A fitted model's guesses (not simulated directly):

Zr2GeO6 [P2_1/c, no. 14], (100) slab, from the bulk band edges by ML-HSE06 => ionisation energy 8.66 eV
75TeO2·25WO3 glass by ML-r²SCAN (remark: a learned potential made the glass) => low-frequency dielectric constant 24.8
Pt [P6/mmm], dilute Ba solute by ML-r²SCAN => heat of solution ΔH_sol from the pure element 0.65 eV
B2MgPtO6 [P-1, no. 2] by ML-r²SCAN => average electron effective mass 3.0 m_0
HfO2 (110) (Pca2_1)/MgBr2 (0001) (P-3m1) by ML-r2SCAN+rVV10 (remark: this method failed a lab check) => work of separation (WoS) 0.32 J m⁻²
LaZn/Si (111) interface by ML-r2SCAN with HSE06 band edges (remark: this method failed a lab check) => n-type SBH 0.31 eV
amorphous Sb82La13Al5 oxynitride with 19% N by an ML model of a learned potential => dens. 5.19 g/cc
MgHgZn2Te4 [I-42m], Tb on Mg's site, in the growth that favours it most by ML-r2SCAN+rVV10 with HSE06 band edges (remark: further charges may be stable) => midgap formation energy 1.32 eV
WO2F2 [Cc, no. 9] by ML-r2SCAN+rVV10 => average electron effective mass 1.03 m_0
Ca2LaSi4 [Immm, no. 71] by ML-r2SCAN, quasi-harmonic to first order => r²SCAN orientation-averaged coefficient of linear thermal expansion at room temperature 13.2 ppm/K
59.1MgO·15.7Al2O3·10.1Lu2O3·15.1SiO2 glass by ML-r2SCAN+rVV10 (remark: a learned potential made the glass) => modulus of elasticity 121 GPa
amorphous Si57Mg43 oxynitride with 28% N by ML-r²SCAN (remark: a learned potential made the glass) => estimated gap with tail states 3.37 eV
LaNdZn3As2Pt3 [C2/m, no. 12], (21-1) slab by ML-r²SCAN => surface energy 1.00 J m⁻²
TaAl3 on AlGaN2(10-10) by ML-r²SCAN => specific interface energy γi 1.41 J m⁻²
YCoMnO5 [C2/c] by ML-r2SCAN+U => E_form -2.30 eV/atom
ZnTe/In0.1875Al0.8125As0.375Sb0.625 on a (110) ZnSe0.5Te0.5 substrate by ML-HSE06+SOC (remark: this method failed a lab check) => CBO (In0.1875Al0.8125As0.375Sb0.625 relative to ZnTe) -0.45 eV
Mo3Si in contact with amorphous Al2O3 by ML-r²SCAN (remark: a learned potential made the glass) => work of separation with slabs frozen at the interface geometry 1.62 J m⁻²
Ti3Sr on amorphous HfSiO4 by ML-r²SCAN (remark: a learned potential made the glass; this method failed a lab check) => effective work function (EWF) 3.61 eV
Gd3NbO7 (100) (Cmcm)/B (11-20) (R-3m) by ML-r2SCAN+rVV10 with HSE06 band edges (remark: 4f levels left out) => VBO (Gd3NbO7 relative to B) -3.95 eV
Bi4SiO8 [C2/m, no. 12], interstitial hydrogen (H_i), growth conditions most conducive to defect formation by ML-r2SCAN with HSE06 band edges (remark: further charges may be stable) => midgap formation energy 0.21 eV
Cmce Ga(001) on F-43m BN(110) by ML-r2SCAN+rVV10 with HSE06 band edges (remark: this method failed a lab check) => n-type SBH 2.49 eV
Rh2Si/CdTe (001) interface by ML-r²SCAN => specific interface energy γi 1.14 J m⁻²
Ta3SiC [Cmcm, no. 63], (011) slab by ML-r²SCAN => work function 4.05 eV
VGaSnAu3 [C2] by ML-r²SCAN => shear modulus G 29.6 GPa